ML-HSE06 gives CsKPdC$_2$ in C2/m a predicted bandgap of 2.37 eV. ML-HSE06 predicts that ZrCoRhIn in F$\bar{4}$3m has a predicted bandgap of 0.00 eV. ML-HSE06 gives C$_{38}$H$_{28}$N$_2$O$_8$ in P$\bar{1}$ a predicted bandgap of 2.76 eV. ML-HSE06 gives CaZnSnAs$_2$ in Cmc2$_1$ a predicted bandgap of 1.02 eV. ML-HSE06 predicts that CsMn$_2$InCl$_6$ in C2/c has a predicted bandgap of 4.35 eV. ML-HSE06 predicts that Ba$_3$UTaS$_6$ in R$\bar{3}$c has a predicted bandgap of 0.40 eV. ML-HSE06 predicts that CdC$_2$ in Pnnm has a predicted bandgap of 1.86 eV. ML-HSE06 gives Fe2O(AsO4) in P21/c a predicted bandgap of 1.66 eV. ML-G0W0 with spin-orbit coupling predicts that TiIrSi in Imm2 has a predicted bandgap of 0.52 eV. ML-GW (G₀W₀@r2SCAN) predicts that Na$_2$CuSbS$_4$ in I$\bar{4}$ has a predicted bandgap of 1.80 eV. ML-HSE06 with spin-orbit coupling gives In3Sn4Bi in Pmn21 a predicted bandgap of 0.00 eV. ML-HSE06 predicts that Cs2AgPaF8 in I-4m2 has a predicted bandgap of 4.54 eV. ML-HSE06 predicts that CrIn$_3$O$_6$ in P2$_1$3 has a predicted bandgap of 2.70 eV. ML-HSE06 gives AcSmTa$_2$O$_8$ in C2 (remark: 4f levels left out) a predicted bandgap of 5.78 eV. ML-HSE06 predicts that Ti$_2$Bi$_2$N in P$\bar{3}$m1 has a predicted bandgap of 0.00 eV. ML-HSE06 predicts that Ba$_2$CaMoS$_6$ in I4/mmm has a predicted bandgap of 0.62 eV. ML-HSE06 predicts that In$_2$Sc$_5$Sb$_3$Te$_6$ in F222 has a predicted bandgap of 0.29 eV. ML-HSE06 predicts that SrMgPd$_2$O$_6$ in P6$_3$/mcm has a predicted bandgap of 3.44 eV. ML-HSE06 with spin-orbit coupling gives TaTe$_2$Cl$_6$ in P$\bar{1}$ a predicted bandgap of 1.30 eV. ML-HSE06 gives CsLiCu$_2$I$_4$ in Pmna a predicted bandgap of 3.69 eV. ML-HSE06 predicts that K$_3$Rb$_2$Li$_4$GaSb$_4$ in P4$_2$/nmc has a predicted bandgap of 1.22 eV. ML-HSE06 predicts that RbTaO$_3$ in P4mm has a predicted bandgap of 3.47 eV. ML-PBE0 predicts that CsRb2Al6O10Br in Cm has a predicted bandgap of 6.33 eV. ML-HSE06 gives ThMgNb$_2$In$_4$O$_{13}$ in P$\bar{1}$ a predicted bandgap of 2.08 eV. ML-HSE06 gives PbNpBr$_6$ in C2/m a predicted bandgap of 2.39 eV. ML-HSE06 gives Sr$_5$Au$_2$N$_4$ in P4/ncc a predicted bandgap of 1.05 eV. ML-HSE06 predicts that RbGdGe38Se8S32 in P-1 has a predicted bandgap of 1.69 eV. ML-HSEsol gives Sn$_3$GeSe$_4$ in Pmc2$_1$ a predicted bandgap of 0.99 eV. ML-HSE06 gives AgHg$_2$AlSe$_4$ in Pmn2$_1$ a predicted bandgap of 1.07 eV. ML-G0W0 with spin-orbit coupling predicts that TaO(SbO4) in P4/n has a predicted bandgap of 4.91 eV. ML-HSE06 predicts that C16H20MnN6O8 in P-1 has a predicted bandgap of 3.13 eV. ML-HSE06 predicts that Zr$_2$SiN$_4$ in P$\bar{6}$m2 has a predicted bandgap of 1.05 eV.